Formula  Functional  Ideal work of separation (unrelaxed) [J/m²]
rhodium (100)/platinum ditelluride monolayer junction  ML-r2SCAN+rVV10  2.2
nickel disilicide (111)/zirconium disulfide monolayer junction  ML-r2SCAN+rVV10  0.7
monolayer GeS on graphite  ML-r2SCAN+rVV10  0.3
rhodium (100)/gallium selenide monolayer junction  ML-r2SCAN+rVV10  1.3
niobium (110)/lead iodide monolayer junction  ML-r2SCAN+rVV10  2.3
monolayer PdSe2 on CoSi2(111)  ML-r2SCAN+rVV10  2.1
ruthenium (10-10)/platinum ditelluride monolayer junction  ML-r2SCAN+rVV10  2.3
monolayer BiOBr on Ni(111)  ML-r2SCAN+rVV10  0.5
tin (100)/hafnium diselenide monolayer junction  ML-r2SCAN+rVV10  0.4
tantalum diselenide/molybdenum ditelluride monolayer junction  ML-r2SCAN+rVV10  0.3
hafnium ditelluride/gallium telluride monolayer junction  ML-r2SCAN+rVV10  0.2
molybdenum (111)/bismuth selenide monolayer junction  ML-r2SCAN+rVV10  4.4